Task: estimate the ML-HSE06 + SOC result for a Ga0.75In0.25As/Al0.8125In0.1875As heterostructure on InP(001) (remark: this method failed a lab check).
Answer: hole barrier from the first layer into the second 0.4 eV

Task: estimate the ML-HSE06 + SOC result for a Ge0.75Si0.25/Ga0.6875Al0.3125As heterostructure on Si0.25Ge0.75(001) (remark: this method failed a lab check).
Answer: hole barrier from the first layer into the second 0.5 eV

Task: estimate the ML-HSE06 + SOC result for an InP/Al0.5625In0.4375As heterostructure on GaSb(001) (remark: this method failed a lab check).
Answer: hole barrier from the first layer into the second -0.1 eV

Task: estimate the ML-HSE06 + SOC result for InAs0.875Sb0.125/Al0.875Ga0.125As0.6875Sb0.3125 on InP(110) (remark: this method failed a lab check).
Answer: hole barrier from the first layer into the second 0.4 eV